Calculated results with some random noise added

Crystal; Space group; Case; Functional; Remark; Result
monoclinic HfO2; P21/c; single N atom replacing O with substitutional La on the Hf site as its nearest neighbour; approximate HSE06; "La_Hf–N_O(+5) may not be converged; N_O(+5) may not be converged"; binding energy (positive if they attract) (La_Hf(0) + N_O(+5) → La_Hf–N_O(+5)) 1.11 eV
alpha-Al2O3; R-3c; nearest-neighbor pair of Zn substituting for Al and substitutional C on the O sublattice; approximate HSE06; "C_O–Zn_Al(+3) has rearranged away from the named sites; C_O(+4) may not be converged"; binding energy of the +3 complex 3.44 eV